1. YF3 (111)/Bi (0001) interface: ML-r2SCAN+rVV10 (remark: this method failed a lab check) interfacial cleavage energy 0.26 J m⁻²
2. LiAlO2 (100)/CuZn (110) interface: ML-r2SCAN+rVV10 (remark: this method failed a lab check) interfacial cleavage energy 0.45 J m⁻²
3. Y2Si2O7 (111)/Ag (001) interface: ML-r2SCAN+rVV10 (remark: this method failed a lab check) interfacial cleavage energy 0.67 J m⁻²
4. Mo(110) on ZnGa2O4(001) (spinel structure): ML-r2SCAN+rVV10 (remark: this method failed a lab check) interfacial cleavage energy 1.70 J m⁻²
5. Cu3Au(111) on Ni2B(101) (CuAl2 structure): ML-r2SCAN+rVV10 (remark: this method failed a lab check) interfacial cleavage energy 3.45 J m⁻²
6. ZnWO4 (010)/W (110) interface: ML-r2SCAN+rVV10 (remark: this method failed a lab check) interfacial cleavage energy 1.65 J m⁻²
7. Bi(0001) on TiAl-ended Ti3AlN(001) (antiperovskite structure): ML-r2SCAN+rVV10 (remark: this method failed a lab check) interfacial cleavage energy 1.28 J m⁻²
8. LiNbO3 (11−20)/CuZn (110) interface: ML-r2SCAN+rVV10 (remark: this method failed a lab check) interfacial cleavage energy 0.76 J m⁻²
9. KCl (001)/Zn (0001) interface: ML-r2SCAN+rVV10 (remark: this method failed a lab check) interfacial cleavage energy 0.29 J m⁻²
10. KCl (110)/Zn (0001) interface: ML-r2SCAN+rVV10 (remark: this method failed a lab check) interfacial cleavage energy 0.34 J m⁻²
11. B-terminated HfB2 (0001)/CuPd (110) interface: ML-r2SCAN+rVV10 (remark: this method failed a lab check) interfacial cleavage energy 4.27 J m⁻²
12. Ti-terminated Ti2SC (0001)/Sb (0001) interface: ML-r2SCAN+rVV10 (remark: this method failed a lab check) interfacial cleavage energy 2.19 J m⁻²
13. CuAlO2 (01−12)/TiN (001) interface: ML-r2SCAN+rVV10 (remark: this method failed a lab check) interfacial cleavage energy 1.09 J m⁻²
14. Y(0001) on Mo2C(101) (ζ-Fe2N structure): ML-r2SCAN+rVV10 (remark: this method failed a lab check) interfacial cleavage energy 3.66 J m⁻²
15. CuAu(101) on PtCoO2(01−12) (delafossite structure): ML-r2SCAN+rVV10 (remark: this method failed a lab check) interfacial cleavage energy 1.87 J m⁻²
16. LiNbO3 (11−20)/Pb (111) interface: ML-r2SCAN+rVV10 (remark: this method failed a lab check) interfacial cleavage energy 0.36 J m⁻²
17. Ta-terminated TaB2 (0001)/Pb (111) interface: ML-r2SCAN+rVV10 (remark: this method failed a lab check) interfacial cleavage energy 2.72 J m⁻²
18. ReB2 (10−10)/Pd (111) interface: ML-r2SCAN+rVV10 (remark: this method failed a lab check) interfacial cleavage energy 4.72 J m⁻²
19. Pd(111) on Cu2O(111) (cuprite structure): ML-r2SCAN+rVV10 (remark: this method failed a lab check) interfacial cleavage energy 2.16 J m⁻²
20. BiOCl (001)/Mo (110) interface: ML-r2SCAN+rVV10 (remark: this method failed a lab check) interfacial cleavage energy 0.78 J m⁻²
21. MoO2 (−101)/Zr (0001) interface: ML-r2SCAN+rVV10 (remark: this method failed a lab check) interfacial cleavage energy 4.00 J m⁻²
22. α-silicon nitride-type Si3N4 (10−10)/RuAl (110) interface: ML-r2SCAN+rVV10 (remark: this method failed a lab check) interfacial cleavage energy 2.67 J m⁻²
23. VSi-terminated V3Si (001)/Sr (111) interface: ML-r2SCAN+rVV10 (remark: this method failed a lab check) interfacial cleavage energy 1.93 J m⁻²
24. V2C (110)/Rh (111) interface: ML-r2SCAN+rVV10 (remark: this method failed a lab check) interfacial cleavage energy 4.99 J m⁻²